# Output of a DFT surrogate for materials that may not exist (not calculations)

Pd2SbTe3 (space group P-3m1, No. 164), (0001) slab by ML-r2SCAN → γ_surf 0.24 J/m^2
SnLa4PbS8 (space group I-4, No. 82), (312) slab by ML-r2SCAN → γ_surf 0.56 J/m^2